1. HfBiS in Immm: ML-r2SCAN reflectance at a wavelength of 550 nm 48 %